Neural-network predictions for real and hypothetical materials:

ML-r2SCAN+rVV10 with HSE06 band edges predicts that monoclinic NbTe$_2$(20$\bar{1}$)/orthorhombic antiperovskite Sr$_3$SiO(100) (remark: this method failed a lab check) has an electron barrier of 0.75 eV.
ML-r2SCAN+rVV10 with HSE06 band edges predicts that cubic SrTl(100)/tetragonal Si$_3$Ge(112) [diamond structure (110)] (remark: this method failed a lab check) has an electron barrier of 0.44 eV.